Surrogate-model predictions

ML-predicted hybrid DFT (HSE06) predicts that Cu on In's site next to interstitial N in bixbyite In2O3 (Ia-3) (remark: shallow levels aren't counted) has a donor level (1+/0) above E$_{v}$ of 1.66 eV. ML-estimated hybrid DFT (HSE06) gives Ca$_\text{Zr}$-I$_\text{O}$ in m-zirconium dioxide (remark: shallow levels aren't counted) a double acceptor level (1−/2−) above E$_{v}$ of 5 eV. ML-DFT (r2SCAN) gives diffusion of interstitial carbon in gallium antimonide (q=+2) a migration barrier of 0.88 eV. surrogate hybrid DFT (HSE06) gives Na$_\text{Cd}$-Ti$_\text{Cd}$ in cadmium telluride an E$_{b}$ (isolated defects minus complex) for Fermi energy at the conduction band edge of 0.06 eV. ML-estimated hybrid DFT (HSE06) predicts that Hf$_\text{Al}$-Sc$_\text{Al}$ in theta-aluminum oxide (remark: shallow levels aren't counted) has a donor level (1+/0) above E$_{v}$ of 5.39 eV. ML-predicted hybrid DFT (HSE06) gives V$_\text{Ga}$-Be$_\text{i}$ in gallium(III) nitride an E$_{b}$ (isolated defects minus complex) for (V$_\text{Ga}$-Be$_\text{i}$) (q = +1) formed from V$_\text{Ga}$ (q = -1) + Be$_\text{i}$ (q = +2) of 3.5 eV. estimated DFT (r2SCAN) predicts that oxygen-vacancy-assisted migration of oxygen-site arsenic in rhombohedral lithium tantalate (R3c, no. 161) (q=-1) has a migration barrier of 3.51 eV. surrogate hybrid DFT (HSE06) gives As$_\text{N}$-Ga$_\text{Al}$ in aluminum nitride (remark: shallow levels aren't counted) a donor level (1+/0) above E$_{v}$ of 1.3 eV. ML-predicted hybrid DFT (HSE06) gives Cu on Hf's site next to La on Hf's site in monoclinic HfO2 (P21/c) (remark: shallow levels aren't counted) a double acceptor level (1−/2−) above E$_{v}$ of 1.51 eV. surrogate hybrid DFT (HSE06) predicts that O$_\text{C}$-Sn$_\text{Si}$ in 4H-silicon carbide (remark: shallow levels aren't counted) has a double donor level (2+/1+) below E$_{c}$ of 1.41 eV. estimated hybrid DFT (HSE06) gives C$_\text{Hf}$-Ta$_\text{Hf}$ in hafnon (hafnium orthosilicate) an E$_{b}$ (isolated defects minus complex) for (C$_\text{Hf}$-Ta$_\text{Hf}$) (q = -3) formed from C$_\text{Hf}$ (q = -2) + Ta$_\text{Hf}$ (q = -1) of 1.02 eV. ML-estimated DFT (r2SCAN) predicts that diffusion of interstitial manganese in anatase titania (I4$_{1}$/amd, no. 141) (q=+2) has a migration barrier of 0.82 eV. estimated hybrid DFT (HSE06) gives P$_\text{C}$-Cl$_\text{i}$ in carbon (Fd-3m, no. 227) an E$_{b}$ (isolated defects minus complex) for (P$_\text{C}$-Cl$_\text{i}$) (q = +2) formed from P$_\text{C}$ (q = +1) + Cl$_\text{i}$ (q = +1) of -1.18 eV. surrogate hybrid DFT (HSE06) predicts that Te$_\text{As}$-W$_\text{B}$ in cubic boron arsenide (F-43m, no. 216) (remark: shallow levels aren't counted) has a donor level (1+/0) above E$_{v}$ of 1.53 eV. surrogate hybrid DFT (HSE06) gives Mg$_\text{Si}$-V$_\text{Si}$ in silicon an E$_{b}$ (isolated defects minus complex) for (Mg$_\text{Si}$-V$_\text{Si}$) (q = 0) formed from Mg$_\text{Si}$ (q = 0) + V$_\text{Si}$ (q = 0) of 2.76 eV. surrogate hybrid DFT (HSE06) gives As$_\text{In}$-P$_\text{In}$ in indium(III) phosphide an E$_{b}$ (isolated defects minus complex) for neutral defects of 0.57 eV. estimated DFT (r2SCAN) predicts that Pd migration by the vacancy mechanism in TiC (Fm-3m) (rock-salt, on Ti's site, paired with a vacancy of Ti) has a migration barrier of 4.77 eV. ML-estimated hybrid DFT (HSE06) gives Na$_\text{i}$-O$_\text{i}$ in cubic yttria (Ia-3, no. 206) (remark: shallow levels aren't counted) a transition level (1+/1−) above E$_{v}$ of 1.73 eV. ML-predicted hybrid DFT (HSE06) predicts that Al$_\text{Ge}$-Li$_\text{Ge}$ in rutile germania has an E$_{b}$ (isolated defects minus complex) for neutral defects of 1.09 eV. surrogate hybrid DFT (HSE06) predicts that Y$_\text{Si}$-V$_\text{Si}$ in beta-silicon nitride (P6$_{3}$/m, no. 176) has an E$_{b}$ (isolated defects minus complex) for (Y$_\text{Si}$-V$_\text{Si}$) (q = -4) formed from Y$_\text{Si}$ (q = -1) + V$_\text{Si}$ (q = -3) of -0.29 eV. estimated hybrid DFT (HSE06) gives Na$_\text{Si}$-H$_\text{i}$ in low quartz (silicon dioxide) an E$_{b}$ (isolated defects minus complex) for (Na$_\text{Si}$-H$_\text{i}$) (q = -1) formed from Na$_\text{Si}$ (q = -2) + H$_\text{i}$ (q = +1) of 3.93 eV. ML-estimated hybrid DFT (HSE06) predicts that Sn on Sr's site next to interstitial Cl in tetragonal SrTiO3 (I4/mcm) (remark: shallow levels aren't counted) has a double donor level (2+/1+) above E$_{v}$ of 2.42 eV. ML-hybrid DFT (HSE06) predicts that Mo$_\text{Ga}$-Zr$_\text{Ga}$ in CuAu-I ordered In$_{0.5}$Ga$_{0.5}$As (compositionally ordered alloy) has an E$_{b}$ (isolated defects minus complex) for Fermi energy at mid-gap of -0.11 eV. estimated hybrid DFT (HSE06) gives Be$_\text{Ga}$-Mg$_\text{Ga}$ in gallium(III) phosphide an E$_{b}$ (isolated defects minus complex) for Fermi energy at the conduction band edge of -0.32 eV. ML-hybrid DFT (HSE06) predicts that F$_\text{O}$-N$_\text{O}$ in cubic scandia has an E$_{b}$ (isolated defects minus complex) for (F$_\text{O}$-N$_\text{O}$) (q = +5) formed from F$_\text{O}$ (q = +1) + N$_\text{O}$ (q = +4) of -0.92 eV. ML-estimated hybrid DFT (HSE06) gives F$_\text{O}$-K$_\text{Ce}$ in cubic cerium dioxide an E$_{b}$ (isolated defects minus complex) for (F$_\text{O}$-K$_\text{Ce}$) (q = -2) formed from F$_\text{O}$ (q = +1) + K$_\text{Ce}$ (q = -3) of 0.84 eV. ML-predicted hybrid DFT (HSE06) predicts that a vacancy of Al next to interstitial Li in rhombohedral LaAlO3 (R-3c) (remark: shallow levels aren't counted) has a donor level (1+/0) above E$_{v}$ of 0.88 eV. ML-estimated hybrid DFT (HSE06) gives Sc$_\text{Ga}$-Sn$_\text{Ga}$ in β-gallium(III) oxide an E$_{b}$ (isolated defects minus complex) for (Sc$_\text{Ga}$-Sn$_\text{Ga}$) (q = +1) formed from Sc$_\text{Ga}$ (q = 0) + Sn$_\text{Ga}$ (q = +1) of 0 eV. estimated hybrid DFT (HSE06) predicts that P$_\text{Si}$-Ti$_\text{Si}$ in sinoite (disilicon dinitride oxide) (remark: shallow levels aren't counted) has a double acceptor level (1−/2−) above E$_{v}$ of 5.33 eV. ML-DFT (r2SCAN) predicts that Cu migration by the vacancy mechanism in TaC (Fm-3m) (rock-salt, on C's site, paired with a vacancy of C) has a migration barrier of 3.78 eV. estimated hybrid DFT (HSE06) predicts that Te$_\text{O}$-Li$_\text{i}$ in zinc(II) oxide has an E$_{b}$ (isolated defects minus complex) for (Te$_\text{O}$-Li$_\text{i}$) (q = +1) formed from Te$_\text{O}$ (q = 0) + Li$_\text{i}$ (q = +1) of 0.27 eV. ML-hybrid DFT (HSE06) gives F$_\text{i}$-Ni$_\text{i}$ in germanium an E$_{b}$ (isolated defects minus complex) for Fermi energy at the valence band edge of 0.21 eV.